Crystal  Theory  Remark  Formation energy E$_f$ [eV/atom]
glassy W$_{55}$Ge$_{36}$Si$_9$ (at.%)  ML-DFT (r2SCAN)  a learned potential made the glass  0.3
glassy Al$_2$O$_3$–HfO$_2$–Nb$_2$O$_5$–Na$_2$O (26.9 mol% Al$_2$O$_3$, 46.2 mol% HfO$_2$, 13.8 mol% Nb$_2$O$_5$, 13.1 mol% Na$_2$O)  ML-r²SCAN+rVV10  a learned potential made the glass  -3.2
glassy Zr$_{0.74}$Ca$_{0.26}$ON$_{0.49}$  ML-r²SCAN+rVV10  a learned potential made the glass  -2.9
amorphous La47Sb38Ge15 oxide  ML-r²SCAN+rVV10  a learned potential made the glass  -2.6
melt-quenched amorphous Ni$_{54}$Ti$_{38}$W$_8$ (at.%)  ML-DFT (r2SCAN)  a learned potential made the glass  -0.2
amorphous B61La23Sc10Ti6 oxide  ML-r²SCAN+rVV10  a learned potential made the glass  -3.1
glassy Bi$_{30}$Si$_{20}$As$_{21}$Se$_{29}$ (at.%)  ML-r²SCAN+rVV10  a learned potential made the glass  -0.1
glassy B$_{73}$Si$_{23}$N$_4$ (mass density 2.705 g cm⁻³)  ML-r²SCAN+rVV10  a learned potential made the glass  0.2
glassy In$_2$O$_3$–SiO$_2$ (69.5 mol% In$_2$O$_3$, 30.5 mol% SiO$_2$)  ML-r²SCAN+rVV10  a learned potential made the glass  -2.0
glassy Ge$_{21}$Sb$_{13}$Te$_{35}$Se$_{31}$ (at.%)  ML-r²SCAN+rVV10  a learned potential made the glass  -0.1
glassy TiO$_2$–La$_2$O$_3$ (78 mol% TiO$_2$, 22 mol% La$_2$O$_3$)  ML-r²SCAN+rVV10  a learned potential made the glass  -3.5
glassy MgO–B$_2$O$_3$ (71 mol% MgO, 29 mol% B$_2$O$_3$)  ML-r²SCAN+rVV10  a learned potential made the glass  -2.8